Estimated by a model fitted to DFT

monoclinic HfO2, interstitial sodium next to an oxygen interstitial
functional: surrogate HSE06
binding energy (positive if they attract) (Na_i(+1) + O_i(-2) → Na_i–O_i(-1)): 0.95 eV